| formula | space group | functional | compression modulus [GPa] |
|---|---|---|---|
| HoPt$_{4}$In | I$\bar{4}$2m, #121 | ML-r2SCAN | 179 |